Estimates, from a fitted model

# ML-estimated band gap [eV]; ML-estimated volume modulus [GPa]
K1.9Rb0.1SnS4Au2: 2.8 17.0
Cu0.95Ag0.05In5S8: 1.3 68
Ba4Ge2.85Si0.15S9Cl2: 2.9 31.8
EuK2P2: 0.9 25.4
Ce15Te8N25: 1.5 121
Sc2S0.98Se0.02O2: 3.8 140
Bi0.1B5.9Se: 2.8 147
CuSiN2: 2.4 204
Dy3S6In: 2.1 79
K3Bi2Cl9: 3.1 16.4
LiGaFe2O4: 2.1 135
CsNa11P4O16: 6.0 53
NdGaS3: 2.3 75
K2YH5: 4.1 24.3
Rb2SnI2Cl2: 2.2 13.5
Ba5ZnRu2SO9: 0.8 88
InAs0.18Sb0.82: 0.12 49.5
Al2Cs2Ge3La2Se9: 2.2 24.2
Nd4Tl2Si4Se15: 2.1 36.7
MgReB2O7: 2.3 86
La3AlFeS7: 1.7 62
NaInSi3Se8: 2.5 25.5
Mn3Nb4Al2O16: 2.7 157
AgB2S4Br0.8O15.2: 3.1 27.8